| Crystal | Space group | Case | Method | Remark | Result |
|---|---|---|---|---|---|
| CoNb2O6 | P-31m | (10-11) surface, from the bulk band edges | ML-HSE06 | - | IP 8.04 eV |
| Re(0001) on RuSi(110) (caesium chloride structure) | - | - | ML-r2SCAN+rVV10 | this method failed a lab check | interfacial cleavage energy 4.65 J m-2 |
| InAs | F-43m | In and As on each other's sites, charge: 0 | ML-r2SCAN | - | swap energy ΔE_swap for two nearby atoms 2.90 eV |
| Cd4NiSe5 | Cmc21 | (510) surface | ML-r2SCAN+rVV10 | - | IP 5.67 eV |
| In0.125Al0.625Ga0.25As0.5Sb0.5/GaP heterojunction, coherently strained to (001)-oriented Al0.5625Ga0.4375P | - | - | ML-HSE06 + SOC | this method failed a lab check | VBM of In0.125Al0.625Ga0.25As0.5Sb0.5 relative to GaP 1.10 eV |
| a-B58C10N32 (density 1.925 g/cm³) | - | - | ML-r2SCAN | a learned potential made the glass | total dielectric constant (electronic + ionic) 7.42 |
| Zn(0001)/InTaO4(−111) (wolframite structure) | - | - | ML-r2SCAN+rVV10 | this method failed a lab check | interfacial cleavage energy 0.67 J m-2 |
| Lu5Ga3O | I4/mcm | - | ML-r2SCAN | - | bulk elastic modulus 81 GPa |